crystal & space group & method & result \\
\hline
Tl2CdSiTe6S4 & I-42m & ML-DFT-r2SCAN & ε_∞ (r2SCAN) 9.6 \\
Aurivillius-phase BaBi2Ta2O9 & I4/mmm & ML-DFT-r2SCAN & ε_∞ (r2SCAN) 5.58 \\
SrLaS2F & P4/nmm & ML-DFT-HSE06 & ε_∞ 4.51 \\
Ba3CaSnO6 & R-3c & ML-DFT-HSE06 & ε_∞ 3.69 \\
ZnCoFe4O8 & R3m & ML-HSE06, on the structure from r2SCAN+U & ε_∞ 5.06 \\
Ca3Y4F18 & C2/m & ML-DFT-HSE06 & ε_∞ 2.28 \\
Bi2RaS4 & C2/m & ML-DFT-HSE06 & ε_∞ 7.42 \\
Mg12ZnCu3Po4Se12 & P2 & ML-DFT-r2SCAN & ε_∞ 6.28 \\
KNaSO4 & P31c & ML-DFT-HSE06 & ε_∞ 2.12 \\
RbCa(NO2)3 & R3 & ML-DFT-HSE06 & ε_∞ 2.30 \\
Co2HfSnO6 & Pba2 & ML-DFT-HSE06 & ε_∞ 4.24 \\
ZnGeB2N4 & I-42m & ML-DFT-r2SCAN & ε_∞ (r2SCAN) 5.26 \\
KBSe2 & Cc & ML-DFT-r2SCAN & ε_∞ (r2SCAN) 3.88 \\
Sr3AsN & Pm-3m & ML-r2SCAN and r2SCAN+rVV10 & ε_∞ 7.66 \\
FeAs4 & C2/c & ML-DFT-HSE06 & ε_∞ 17.1 \\
Ac2TlV3MoO15 & P-1 & ML-DFT-HSE06 & ε_∞ 3.73 \\
Sr3Al2P4 & R3m & ML-DFT-r2SCAN & ε_∞ 7.39 \\
BaMg5Sb4 & P-3m1 & ML-DFT-HSE06 & ε_∞ 10.0 \\
Cr4Rh2Se3S6 & R3m & ML-r2SCAN and PBEsol+U & ε_∞ 18.7 \\
ThAgAsO & P4/nmm & ML-DFT-r2SCAN & ε_∞ (r2SCAN) 13.6 \\
Ho3CuGeS7 & P63 & ML-DFT-HSE06 & ε_∞ 6.66 \\
SmS2 & Pnma & ML-DFT-HSE06 & ε_∞ 7.45 \\
Pb7Cl2Br12 & P-6 & ML-DFT-HSE06 & ε_∞ 5.30 \\
SeMoO6 & R-3 & ML-r2SCAN+U & ε_∞ 7.01 \\